C14H14AtTiO5 (P21); ML-r²SCAN+rVV10; atomic volume 10.8 Å³/atom
rhombohedral La2MgNbO6 (R-3, #148); ML-DFT-r2SCAN; αe 17.2 Å³ per formula unit
hexagonal PrCoSn (P6_3/mmc, #194); ML-DFT-r2SCAN; figure of merit ρλ along the optimal transport axis 29.3 ×10⁻¹⁶ Ω m²
triclinic C22H32HgN12O10 (P-1, #2); ML-r²SCAN+rVV10 shifted to the HSE06 gap; energy at which direct absorption first reaches 10 per micrometre 4.32 eV
monoclinic CaMgCu2O4 (P2_1, #4); ML-r²SCAN+U; zero-point energy 60.1 meV atom⁻¹
tetragonal La2Al3 (I4/mmm, #139); ML-DFT-r2SCAN; D_calc 4.58 g cm⁻³
orthorhombic Ho7Pd2Ag2 (Imm2, #44); ML-DFT-r2SCAN; imaginary dielectric function ε2(633 nm) 15.3
CrBr2 (P-3m1), at 300 K; ML-r²SCAN+U+rVV10; coherence contribution to lattice thermal conductivity in percent 2.0